- Fd-3m Si(110) with a P6_3/mmc NiSb(10-10) overlayer: ML-r2SCAN+rVV10 (remark: this method failed a lab check) work of separation 1.84 J/m2
- F-43m BeSe(110) with a P6_3mc BeO(11-20) overlayer: ML-r2SCAN+rVV10 (remark: this method failed a lab check) work of separation 0.35 J/m2
- R-3m Bi2GeTe4(0001) with a P2_13 ZrOS(100) overlayer: ML-r2SCAN+rVV10 (remark: this method failed a lab check) work of separation 0.59 J/m2
- Cmcm ZrGe2(001) with a P2_1/c Ba2Bi2O5(100) overlayer: ML-r2SCAN+rVV10 (remark: this method failed a lab check) work of separation 1.14 J/m2
- Fddd TiSi2(010) with a Fm-3m AgBr(100) overlayer, coincidence cell 2: ML-r2SCAN+rVV10 (remark: this method failed a lab check) work of separation 1.36 J/m2
- I-42d MgGeAs2(100) with a Cmc2_1 WP2(010) overlayer: ML-r2SCAN+rVV10 (remark: this method failed a lab check) work of separation 1.19 J/m2
- Fm-3m CaF2(111) with a Pnma NiGe(011) overlayer: ML-r2SCAN+rVV10 (remark: this method failed a lab check) work of separation 0.38 J/m2
- F-43m SiGe(110) with a R3m InGaZnO4(11-20) overlayer: ML-r2SCAN+rVV10 (remark: this method failed a lab check) work of separation 1.92 J/m2
- C2 Ni5Ge3(001) on P213 RhSi(110): ML-r2SCAN+rVV10 (remark: this method failed a lab check) work of separation 3.24 J/m2
- P-3m1 ZrSe2(0001) with a P4/nmm BiOCl(001) overlayer: ML-r2SCAN+rVV10 (remark: this method failed a lab check) work of separation 0.25 J/m2
- Fm-3m Al(111) on C2/c Y2SiO5(11-1): ML-r2SCAN+rVV10 (remark: this method failed a lab check) work of separation 0.97 J/m2
- R-3m CaGa2As2(10-14) with a Fm-3m Mg2Ge(110) overlayer: ML-r2SCAN+rVV10 (remark: this method failed a lab check) work of separation 1.00 J/m2
- Fddd RuAl2(111) with an Im-3m Ta(100) overlayer: ML-r2SCAN+rVV10 (remark: this method failed a lab check) work of separation 3.87 J/m2
- F-43m AlP(100) with a Pnma Sn2S3(001) overlayer: ML-r2SCAN+rVV10 (remark: this method failed a lab check) work of separation 0.82 J/m2
- R-3m Ca2PI(10-11) with a P4_2/mnm TaO2(100) overlayer: ML-r2SCAN+rVV10 (remark: this method failed a lab check) work of separation 0.81 J/m2
- Pnma NiGe(101) on Pnnm Bi2O2S(110): ML-r2SCAN+rVV10 (remark: this method failed a lab check) work of separation 1.04 J/m2